# Estimates from a network trained on simulations for real and hypothetical materials

intermetallic YbHf4Sc6Ga8 (Cmmm) by ML-r2SCAN -> absorption cross section per unit volume of a small sphere in water from 700 to 1350 nm 4.5 μm²/μm³
intermetallic Ba3Mg3Al2 (P-62m) by ML-r2SCAN -> absorption cross section per unit volume of a small sphere in water from 700 to 1350 nm 6.9 μm²/μm³
La2AgN (Cmcm) by ML-r2SCAN -> absorption cross section per unit volume of a small sphere in water from 700 to 1350 nm 9 μm²/μm³
In3PdGe3 (Cmcm) by ML-r2SCAN -> absorption cross section per unit volume of a small sphere in water from 700 to 1350 nm 2.3 μm²/μm³